Neural-network predictions for possibly hypothetical materials

Calculations on the rhombohedral GaMg2As(0001) surface (space group #166) with ML-r2SCAN yield a vacuum work function of 3.48 eV.
Calculations on the (123) surface of CaLa3Sn2 (space group Ibam) with ML-r2SCAN yield a vacuum work function of 3.03 eV.
With ML-r2SCAN, we obtain for the tetragonal Gd2Fe3O7(001) surface (space group #139) a vacuum work function of 3.78 eV.
With ML-r2SCAN, we obtain for the tetragonal Zn4CuZr5(203) surface (space group #123) a vacuum work function of 3.92 eV.